Source of all values: a machine-learned model estimating the named method's output, not calculations or measurements. Some random noise has been added.

Note on the Sn(100)/MoB(110) (α-MoB structure) interface with Cl at a dose of 5.4e14 cm^-2 (remark: this method has passed no lab check, and failed one on pairs that react): relaxed adhesion energy (work per area to split the interface, minimized over which surface keeps the impurity) with ML-estimated r2SCAN+rVV10 is 0.86 J/m2.
Property: relaxed separation work (lower of the values for leaving the impurity on the film or on the substrate); system: the Pd(111)-on-Al-ended LiAlO2(101) (γ-LiAlO2 structure) interface carrying an amount of C equivalent to 0.85 ML (remark: not checked against measurements); ML-estimated r2SCAN value: 0.48 J/m².
The ML-estimated HSE06 functional places the neutral-pair binding energy (positive when the pair is more stable than its separate neutral parts) for a complex of the Ni interstitial and the V_In defect at nearest-neighbour separation in In2O3 (Ia-3) at about 7.0 eV.
In this work, the pair stabilization energy (energy saved by combining two neutral defects into a neutral complex) for a defect pair in anatase TiO2 with an interstitial N atom next to substitutional F on the O site at the ML-estimated HSE06 level is 2.1 eV.
ML-estimated r2SCAN predicts the segregation energy (negative when the best interface site is more stable than a site inside the semiconductor) for one Sn atom in place of a host Si atom in the interfacial region of YGa2/Si(001) (remark: an idealized interface) to be -0.49 eV.
Q: What is the ML-estimated HSE06 pair dissociation energy (energy needed to split the neutral pair into isolated neutral defects) for a pair of adjacent defects in rhombohedral LaAlO3 comprising In substituting for Al and an extra Ni atom between lattice sites? A: about 1.07 eV.
System: Na at an interstitial site added to the dopant-decorated vacancy PV in germanium; functional: ML-estimated HSE06; trap binding energy (last interstitial only, all species neutral, positive if trapped): about 1.74 eV.
In the case of B-ended aluminium diboride-type VB2(0001) coated with Mg(0001), with 5.0 atoms/nm² of C at the boundary (remark: not checked against measurements), the relaxed adhesion energy (work per area to split the interface, minimized over which surface keeps the impurity) from ML-estimated r2SCAN is 2.01 J/m².
In the case of the interface between Cu(111) and Zr-ended aluminium diboride-type ZrB2(0001) containing 13.2 atoms of Cl per square nanometre (remark: this method has passed no lab check, and failed one on pairs that react), the relaxed film-substrate work of separation from ML-estimated r2SCAN+rVV10 is 0.7 J/m2.
ML-estimated HSE06 predicts the binding energy (separated minus paired, all defects neutral) for fluorite CaF2 containing an interstitial Hf atom and one Ge atom in place of a host Ca atom as nearest neighbours to be 2.8 eV.
Here the defect-defect binding energy for the nearest-neighbour pair of Ag at an interstitial site and Ru on the Zr sublattice in ZrSiO4 (I41/amd) (remark: all defects neutral) is given by ML-estimated HSE06 as 5.3 eV.
ML-estimated HSE06 predicts the pairing energy (isolated neutral defects minus neutral pair, positive if bound) for the Be-on-Si substitution and Mn occupying one Si site side by side in HfSiO4 (I41/amd) to be about 2.2 eV.
Modelling Al at a site normally held by Si placed at the Ta5Si3 (relaxed from COD 1528331)-on-Si(111) interface (remark: an idealized interface) with ML-estimated r2SCAN, one finds that the segregation energy is -1.6 eV.
The ML-estimated HSE06 result for the interstitial detachment energy (cost of moving the added interstitial far from the cluster, all species neutral) of the defect in germanium made by adding interstitial Ta to the vacancy-centred P2V cluster is 3.55 eV.
Method: ML-estimated HSE06; property: pairwise binding energy; structure: Ni on the Sc sublattice directly beside a single Mo interstitial in bixbyite Sc2O3 (remark: all defects neutral); value: 2.42 eV.
At the ML-estimated HSE06 level, the neutral-pair binding energy for an interstitial W atom in the first coordination shell of the Pd interstitial in La2O3 (P-3m1) is 1.1 eV.
The interface segregation energy (lowest-energy interface site minus semiconductor bulk site) for a single As atom replacing Si at the buried interface of RuO2-covered Si(001) (remark: an idealized interface), according to ML-estimated r2SCAN, is -1.0 eV.
